Machine-learning estimates, not calculations

| Compound | Case | Functional | Remark | Result |
|---|---|---|---|---|
| fluorite CaF2 | complex of Na on the Ca site and a Si_Ca substitution | estimated HSE06 | shallow levels aren't counted | -2/-3 level relative to the VBM 8.84 eV |
| rutile (TiO2) | C on the Ti sublattice and Ni at an interstitial site on neighbouring sites | surrogate HSE06 | - | defect-pair binding energy for C_Ti(0) + Ni_i(+2) → C_Ti–Ni_i(+2) 0.91 eV |